{"compound": "C10H22MgO2", "space_group": "C2/c", "method": "ML-r²SCAN+rVV10", "hole effective mass mh* [m₀]": 10}
{"compound": "Li4Mn2TiSnO8", "space_group": "P4_122", "method": "ML-r²SCAN+U+rVV10", "hole effective mass mh* [m₀]": 7}
{"compound": "Mg2Ta2O7", "space_group": "P-1", "method": "ML-r2SCAN", "hole effective mass mh* [m₀]": 5}
{"compound": "Ca2Cd4P6O21", "space_group": "Cm", "method": "ML-r2SCAN", "hole effective mass mh* [m₀]": 5}
{"compound": "Cs2NaCoO4", "space_group": "P2_1/m", "method": "ML-r²SCAN+U", "hole effective mass mh* [m₀]": 12}
{"compound": "BaSnS2", "space_group": "R-3m", "method": "ML-HSE06 with spin-orbit coupling where it matters, averaged at 300 K, over all directions", "direction-averaged hole mass from HSE06 [m₀]": 0.5}
{"compound": "Na5Sm4Si4O16F", "space_group": "I-4", "method": "ML-r2SCAN", "hole effective mass mh* [m₀]": 11}
{"compound": "KNaP4PbO12", "space_group": "P-1", "method": "ML-r2SCAN", "hole effective mass mh* [m₀]": 6}